Values estimated by a neural network for real and hypothetical materials

compound, symmetry, theory, predicted band-gap energy [eV]
rhombohedral KMg₂Cd₂As₃, R3̄m, ML-HSE, 0.9
tetragonal Ca₂MnY₂O₇, P4̄2₁m, ML-HSE, 3.3
KAgThAt6, P-31c, ML-HSE, 3.2
orthorhombic Ca₁₃Bi₆O₂F₄, Immm, ML-HSE, 1.1